At the ML-r2SCAN+rVV10 level, Ge3TeS2 (P-3m1) shows a G-modulus of 32.4 GPa. According to ML-r2SCAN and r2SCAN+rVV10, SbO(PO4) (P4/n) has a static k value of 7.8. According to ML-r2SCAN, BaCa2MgF8 (P3112) has an average electron effective mass of 0.57 m₀. According to ML-r2SCAN, the (Fe_Ta + Ta_Fe) defect complex in FeTaO4 (P2/c) (charge: 0) has an antisite pair formation energy (nearby sites) of 1.20 eV. According to ML-r2SCAN+rVV10 with HSE06 band edges, Pa-3 MgSe2(100) on P42/nmc HfO2(001) has a VBM of MgSe2 relative to HfO2 of 3.32 eV. According to ML-r2SCAN, amorphous SiO2/HfO2 with an oxide layer of 75% Ra and 25% Zr (remark: a learned potential made the glass; this method failed a lab check; the HfO2 is largely crystalline) has a threshold voltage shift of -0.923 V. At the ML-r2SCAN level, K2PdP2 (Cmcm) (at 300 K) shows a κ_lat without phonon-isotope scattering of 1.15 W/m·K. At the ML-r2SCAN+rVV10 level, amorphous Sb13Se51Te36 (remark: a learned potential made the glass) shows a density of 5.22 g/cm3. At the ML-r2SCAN+U level, Ti2Ge2O7 (C2/m) shows an average electron effective mass of 5.4 m₀. At the ML-r2SCAN+rVV10 with HSE06 band edges level, a Pd (001) coating on ThO2 (110) shows a Schottky barrier to the conduction band of 3.66 eV. At the ML-r2SCAN level, Ta44MnB90 (C2/m) shows a bulk elastic modulus of 308 GPa. At the ML-HSE06 with spin–orbit coupling level, the InAlAs (In fraction 0.4375)/In0.375Al0.0625Ga0.5625As0.625P0.375 heterojunction, pseudomorphic on GaAs(001) (remark: this method failed a lab check) shows a CBM of In0.375Al0.0625Ga0.5625As0.625P0.375 relative to In0.4375Al0.5625As of -0.24 eV. According to ML-r2SCAN+rVV10 with HSE06 band edges, the BeAl2O4 (101) [Pnma]/GaAs (110) [F-43m] interface has a VBM of BeAl2O4 relative to GaAs of -3.79 eV. According to ML-r2SCAN, neutral Vac_Li in ordered Cs0.5Li0.5YO2 (P-1) (Li-rich) has a defect formation energy of 4.36 eV. According to ML-r2SCAN+rVV10 with HSE06 band edges, Fm-3m Pd(100) on Fm-3m MgO(100), fit 2 (remark: this method failed a lab check) has a Schottky barrier to the conduction band of 4.00 eV. According to ML-r2SCAN+rVV10, amorphous Cu74Mg20P6 oxide (remark: a learned potential made the glass) has a formation energy per atom of -1.61 eV per atom.